A fitted model's guesses for materials that may not exist.

When MgSr deposited on a-SiO<sub>2</sub> is calculated with ML-DFT (r2SCAN) (remark: a learned potential made the glass; this method failed a lab check), the effective work function is 2.91 eV. When orthorhombic CdZn<sub>4</sub>Be<sub>3</sub>Se<sub>8</sub> (space group Cmm2, orthorhombic) is calculated with ML-DFT (r2SCAN), the shear modulus is 34.0 GPa. We ran ML-DFT (r2SCAN) on glassy S<sub>57</sub>Se<sub>36</sub>Ge<sub>7</sub> (remark: a learned potential made the glass) and found that its static dielectric constant is 5.76. We ran ML-DFT (r2SCAN) on Ru<sub>3</sub>Ir deposited on a-ZrO<sub>2</sub>, interfacial oxygen 2 nm⁻² (remark: a learned potential made the glass; this method failed a lab check) and found that its effective work function is 4.76 eV. When the (100) surface of tetragonal Cs<sub>2</sub>InBr<sub>5</sub> (space group P4/mmm, tetragonal) is calculated with an ML model of the study of adsorption in HSE06 (starting from r2SCAN+rVV10's structures), the adsorption energy of HCOO by HSE06 is 0.32 eV. We ran ML-r2SCAN with hybrid band edges on the a-Sm<sub>0.9</sub>Nb<sub>0.1</sub>O<sub>1.6</sub>/4H-SiC interface (remark: a learned potential made the glass; this method failed a lab check; 4f levels left out) and found that its electron barrier is -0.20 eV. When TaBi6O12 (space group R-3) is calculated with ML-DFT (r2SCAN), the energy of formation is -1.56 eV/atom. We ran ML-DFT (r2SCAN) on Rh<sub>3</sub>Pd deposited on a-ZrO<sub>2</sub> (remark: a learned potential made the glass; this method failed a lab check) and found that its effective work function is 4.79 eV. We ran ML-r2SCAN+rVV10 on a film of Hf(0001) on CoSi<sub>2</sub>(111) (remark: this method failed a lab check) and found that its work of separation is 4.37 J/m². When glassy Si<sub>0.78</sub>Ti<sub>0.22</sub>O<sub>1.31</sub>N<sub>0.46</sub> is calculated with ML-hybrid DFT (HSE06) (remark: a learned potential made the glass), the estimated gap with tail states is 3.14 eV. We ran ML-DFT (r2SCAN) on rhombohedral Sc<sub>8</sub>AsSe<sub>4</sub>O<sub>3</sub> (space group R-3m, rhombohedral) and found that its plasma frequency is 2.48 eV. When trigonal LaBi<sub>2</sub>O<sub>4</sub>Se (space group P-3m1, trigonal) is calculated with ML-DFT (r2SCAN), the shear modulus is 27.3 GPa.